Calculated results with some random noise added

wurtzite GaN, Be_i defect immediately neighbouring substitutional Mn on the Ga site; approximate HSE06; binding energy (positive if they attract) (Fermi level at mid-gap) 1.23 eV